Estimates, from a fitted model

For each compound: ML-estimated thermal conductivity λ [W m⁻¹ K⁻¹]; ML-estimated formation enthalpy [eV/atom]; ML-estimated modulus of elasticity [gigapascals]; ML-estimated polycrystalline bulk modulus [GPa]
Lu₂Cs₃F₆Cl₃ [#164] | 1.21 -3.41 41.1 31.4
Zn₃Sr₃Te₂Se₁₂ | 0.66 -0.92 46.4 34.4
EuNiO₂ | 5.1 -2.32 157 121
ZrK₂TeSe₆ | 0.79 -0.98 33.5 24.0
Sr3Al2Br2O5 | 2.13 -3.18 97 74
TaCaSeO | 4.53 -2.02 135 104
BiNa₉Te₆ | 0.66 -0.88 26.4 21.0
PClO | 3.23 -1.25 17.2 9.6
GaSe₀.₇S₀.₃ | 9.0 -0.94 50.1 32.9
Mg₄SbPdC₇ | 5.6 0.05 90 76
Ir₀.₆Cr₀.₄O₂ | 19.4 -1.31 268 276
Cu₃NbS₁.₉₅Se₂.₀₅ | 2.92 -0.65 64 42.1
GdErO₃ | 2.44 -3.86 191 149
EuGeCl7 | 1.22 -1.63 19.5 15.3
Cu₀.₆₉Ru₀.₃₁ | 49.1 0.14 190 184
CsAsS₂ | 0.98 -0.77 16.8 12.9